Learned estimates of DFT results for possibly hypothetical materials (not first-principles results):

* TlTbSe2 (#166), (0001)-oriented surface: ML-r2SCAN+rVV10 (remark: 4f levels left out) ionization potential (IP) 4.23 eV
* non-crystalline 43.1SiO2–37.1TiO2–10.2Sc2O3–9.6Y2O3 (mol%): ML-r²SCAN (remark: a learned potential made the glass) formation energy -3.22 eV per atom
* Hf3Ti2SnC3 (P-62c): ML-r²SCAN incompressibility 175 GPa
* WS2(0001) contacted by HoS(100): ML-r2SCAN+rVV10 with HSE06 band edges (remark: this method failed a lab check; 4f levels left out) E_c − E_F at the interface 0.39 eV
* KScIn2F6 (#225): ML-r²SCAN CBM effective mass 0.58 m_0
* a-W55B37Ti8: ML-r²SCAN (remark: a learned potential made the glass) formation energy -0.03 eV per atom
* Zn8PdPt3O16 (#2): ML-r²SCAN hole effective mass m_h* 2.99 m_0
* MoGe2N4 (#194): ML-r²SCAN G 69 GPa